Surrogate-model predictions

Formula  Symmetry  System  Theory  Result
zinc-blende InP  F-43m  I on P's site next to Ta on In's site  ML-predicted HSE06  binding energy of the complex (> 0 is attractive) for I$_{P}^{×}$ + Ta$_{In}^{×}$ ⇌ (I$_{P}$-Ta$_{In}$)$^{×}$ 0.62 eV
sapphire (aluminum oxide)  -  vacancy–phosphorus complex (VAl–PAl)  ML-predicted HSE06  binding energy of the complex (> 0 is attractive) for E$_{F}$ at midgap 3.04 eV
zinc-blende gallium arsenide  F-43m, no. 216  zinc–lanthanum complex (ZnGa–LaGa)  surrogate HSE06  binding energy of the complex (> 0 is attractive) for E$_{F}$ at the VBM 0.16 eV
h-boron nitride  -  oxygen–lithium complex (O$_{i}$–Li$_{B}$)  ML-predicted HSE06  binding energy of the complex (> 0 is attractive) for Li$_{B}^{•}$ + O$_{i}^{×}$ ⇌ (Li$_{B}$-O$_{i}$)$^{•}$ 2.63 eV
4H-silicon carbide  -  zirconium–boron complex (ZrSi–BC)  ML-HSE06  binding energy of the complex (> 0 is attractive) for B$_{C}^{•}$ + Zr$_{Si}^{×}$ ⇌ (B$_{C}$-Zr$_{Si}$)$^{•}$ 0.64 eV
anatase TiO2  I41/amd  Be on Ti's site next to Zr on Ti's site  surrogate HSE06  binding energy of the complex (> 0 is attractive) for Be$_{Ti}^{×}$ + Zr$_{Ti}^{×}$ ⇌ (Be$_{Ti}$-Zr$_{Ti}$)$^{×}$ 0.18 eV
wurtzite aluminum nitride  -  beryllium–vacancy complex (Be$_{i}$–V$_{Al}$)  ML-predicted HSE06  binding energy of the complex (> 0 is attractive) for E$_{F}$ at the VBM 1.13 eV
monoclinic zirconium dioxide  -  magnesium–copper complex (MgZr–CuZr)  estimated HSE06  binding energy of the complex (> 0 is attractive) for Cu$_{Zr}$′′′ + Mg$_{Zr}$′′ ⇌ (Cu$_{Zr}$-Mg$_{Zr}$)′′′′′ -0.77 eV
rutile tin dioxide  -  iron–gallium complex (Fe$_{i}$–Ga$_{Sn}$)  surrogate HSE06  binding energy of the complex (> 0 is attractive) for Ga$_{Sn}$′ + Fe$_{i}^{•••}$ ⇌ (Ga$_{Sn}$-Fe$_{i}$)$^{••}$ 2.02 eV
2H-molybdenum disulphide  -  manganese–vacancy complex (Mn$_{i}$–V$_{S}$)  surrogate HSE06  binding energy of the complex (> 0 is attractive) for V$_{S}$′ + Mn$_{i}^{••}$ ⇌ (V$_{S}$-Mn$_{i}$)$^{•}$ 2.38 eV
β-gallium(III) oxide  -  molybdenum–aluminum complex (MoGa–AlGa)  surrogate HSE06  binding energy of the complex (> 0 is attractive) for Al$_{Ga}^{×}$ + Mo$_{Ga}^{×}$ ⇌ (Al$_{Ga}$-Mo$_{Ga}$)$^{×}$ -0.01 eV
m-hafnia  -  sodium–indium complex (NaHf–InHf)  ML-HSE06  binding energy of the complex (> 0 is attractive) for In$_{Hf}^{×}$ + Na$_{Hf}^{•}$ ⇌ (In$_{Hf}$-Na$_{Hf}$)$^{•}$ 0.63 eV
wurtzite GaN  P63mc  Be on Ga's site next to interstitial Na  ML-predicted HSE06  binding energy of the complex (> 0 is attractive) for E$_{F}$ at the VBM 0.44 eV
c-boron arsenide  -  hydrogen–beryllium complex (H$_{i}$–Be$_{i}$)  estimated HSE06  binding energy of the complex (> 0 is attractive) for neutral pair from neutral constituents 0.7 eV
diamond cubic Si  Fd-3m  O on Si's site next to interstitial O  estimated HSE06  binding energy of the complex (> 0 is attractive) for O$_{Si}^{••}$ + O$_{i}^{×}$ ⇌ (O$_{Si}$-O$_{i}$)$^{••}$ 1.03 eV
β-silicon nitride  -  oxygen–indium complex (ON–InSi)  ML-predicted HSE06  binding energy of the complex (> 0 is attractive) for In$_{Si}$′ + O$_{N}^{•}$ ⇌ (In$_{Si}$-O$_{N}$)$^{×}$ 1.43 eV
2H-WS2  P63/mmc  As on W's site next to a vacancy of S  estimated HSE06  binding energy of the complex (> 0 is attractive) for neutral pair from neutral constituents 0.61 eV
CuAu-I ordered GaInAs$_{2}$  P-4m2, no. 115  titanium–nitrogen complex (TiGa–NAs), an ordered alloy  ML-predicted HSE06  binding energy of the complex (> 0 is attractive) for neutral pair from neutral constituents 0.07 eV
MgO  Fm-3m  Ga on Mg's site next to Y on Mg's site  ML-predicted HSE06  binding energy of the complex (> 0 is attractive) for E$_{F}$ at midgap -0.37 eV
HfZrO4  Pc  C on Zr's site next to interstitial Li, an ordered alloy  ML-predicted HSE06  binding energy of the complex (> 0 is attractive) for C$_{Zr}$′′′′ + Li$_{i}$′ ⇌ (C$_{Zr}$-Li$_{i}$)′′′′′ 2.38 eV
cubic scandia  -  fluorine–titanium complex (F$_{i}$–Ti$_{Sc}$)  estimated HSE06  binding energy of the complex (> 0 is attractive) for E$_{F}$ at midgap 0.48 eV
B4 zinc oxide  -  vacancy–yttrium complex (VO–YZn)  surrogate HSE06  binding energy of the complex (> 0 is attractive) for Y$_{Zn}^{•}$ + V$_{O}^{×}$ ⇌ (Y$_{Zn}$-V$_{O}$)$^{•}$ -0.09 eV
carbon  Fd-3m, no. 227  vacancy–germanium complex (VC–GeC)  ML-HSE06  binding energy of the complex (> 0 is attractive) for E$_{F}$ at midgap 6.71 eV
3C-gallium phosphide  -  zinc–lanthanum complex (ZnGa–LaGa)  ML-estimated HSE06  binding energy of the complex (> 0 is attractive) for La$_{Ga}^{×}$ + Zn$_{Ga}$′ + h⁺ ⇌ (La$_{Ga}$-Zn$_{Ga}$)$^{×}$ 0.2 eV